According to ML-r2SCAN meta-GGA, TaCaBa₂O₆ (C2/m) (remark: without LO-TO splitting) has a highest optical phonon frequency at Γ of 759 cm-1.

At the ML-r2SCAN meta-GGA level, VMgCuO₄ (Cmcm) (remark: without LO-TO splitting) shows a highest optical phonon frequency at Γ of 857 cm-1.

According to ML-r2SCAN meta-GGA, Mg₂K₃F₇ (I4/mmm) (remark: without LO-TO splitting) has a highest optical phonon frequency at Γ of 494 cm-1.

According to ML-r²SCAN+rVV10, SnK₂BaSe₄ (I222) (remark: without LO-TO splitting) has a highest optical phonon frequency at Γ of 234 cm-1.

At the ML-r2SCAN meta-GGA level, Ti₂Ba₃O₇ (I4/mmm) (remark: without LO-TO splitting) shows a highest optical phonon frequency at Γ of 607 cm-1.

At the ML-r²SCANh level, Al₅Ca₂Cs₉O₁₃ (P2₁) (remark: without LO-TO splitting) shows a highest optical phonon frequency at Γ of 857 cm-1.

At the ML-r2SCAN meta-GGA level, Ni₅Pa (F-43m) (remark: without LO-TO splitting) shows a highest optical phonon frequency at Γ of 352 cm-1.

According to ML-r2SCAN meta-GGA, MnPrO₄ (I4₁/amd) (remark: without LO-TO splitting) has a highest optical phonon frequency at Γ of 853 cm-1.

According to ML-r²SCAN+rVV10, Ba(OF)Cl·2H2O (P4/nmm) (remark: without LO-TO splitting) has a highest optical phonon frequency at Γ of 3775 cm-1.

According to ML-r2SCAN meta-GGA, ZrBa₅N₄F₂ (Amm2) (remark: without LO-TO splitting) has a highest optical phonon frequency at Γ of 617 cm-1.

At the ML-r2SCAN meta-GGA level, Pt₄Co₅Mn (Cmcm) (remark: without LO-TO splitting) shows a highest optical phonon frequency at Γ of 268 cm-1.

According to ML-r²SCAN+U+rVV10, SrZnF₃ (P-1) (remark: without LO-TO splitting) has a highest optical phonon frequency at Γ of 435 cm-1.

At the ML-r²SCAN+U level, ZnLi₂O₂ (Immm) (remark: without LO-TO splitting) shows a highest optical phonon frequency at Γ of 603 cm-1.

According to ML-r²SCAN+rVV10, RbSbF₄ (Ama2) (remark: without LO-TO splitting) has a highest optical phonon frequency at Γ of 556 cm-1.

At the ML-r2SCAN meta-GGA level, sodium lanthanum disulfide (R-3m) (remark: without LO-TO splitting) shows a highest optical phonon frequency at Γ of 257 cm-1.

According to ML-r2SCAN meta-GGA, silver indium oxide (P2₁/m) (remark: without LO-TO splitting) has a highest optical phonon frequency at Γ of 628 cm-1.

According to ML-r2SCAN meta-GGA, Ba14Ca7H36F6 (P-6) (remark: without LO-TO splitting) has a highest optical phonon frequency at Γ of 1166 cm-1.

According to ML-r²SCAN+rVV10, RaPtSiSe4 (I222) (remark: without LO-TO splitting) has a highest optical phonon frequency at Γ of 459 cm-1.

According to ML-r²SCAN+rVV10, BiIn₄AgSe₈ (R3m) (remark: without LO-TO splitting) has a highest optical phonon frequency at Γ of 225 cm-1.

According to ML-r2SCAN meta-GGA, YPdPtAg (Pmmm) (remark: without LO-TO splitting) has a highest optical phonon frequency at Γ of 188 cm-1.

According to ML-r²SCAN+rVV10, GeTeS (C2/m) (remark: without LO-TO splitting) has a highest optical phonon frequency at Γ of 378 cm-1.

At the ML-r²SCAN+rVV10 level, LiAu₂InSeS₃ (P1) (remark: without LO-TO splitting) shows a highest optical phonon frequency at Γ of 382 cm-1.

At the ML-HSEsol level, Cd₂Ca₂TeS₃ (C2) (remark: without LO-TO splitting) shows a highest optical phonon frequency at Γ of 305 cm-1.

At the ML-r2SCAN meta-GGA level, Cr₅MnSe₈ (F-43m) (remark: without LO-TO splitting) shows a highest optical phonon frequency at Γ of 279 cm-1.

At the ML-HSE06 hybrid DFT level, LuY₃O₆ (Cmc2₁) (remark: without LO-TO splitting) shows a highest optical phonon frequency at Γ of 635 cm-1.

According to ML-r²SCAN+rVV10, NbCsSe₂ICl₂ (C2/c) (remark: without LO-TO splitting) has a highest optical phonon frequency at Γ of 366 cm-1.

According to ML-r²SCAN+U, VRhF₆ (R-3) (remark: without LO-TO splitting) has a highest optical phonon frequency at Γ of 592 cm-1.

At the ML-r²SCANh level, barium tungsten oxide (I4₁/a) (remark: without LO-TO splitting) shows a highest optical phonon frequency at Γ of 945 cm-1.

According to ML-r2SCAN meta-GGA, ZrTi7O16 (C2/m) (remark: without LO-TO splitting) has a highest optical phonon frequency at Γ of 835 cm-1.

According to ML-r2SCAN meta-GGA, YScSi2O7 (C2) (remark: without LO-TO splitting) has a highest optical phonon frequency at Γ of 1039 cm-1.

At the ML-r2SCAN meta-GGA level, BiRbO₃ (R-3) (remark: without LO-TO splitting) shows a highest optical phonon frequency at Γ of 572 cm-1.

At the ML-r²SCAN+rVV10 level, Hf₂CrNa₂S₆ (C2/m) (remark: without LO-TO splitting) shows a highest optical phonon frequency at Γ of 336 cm-1.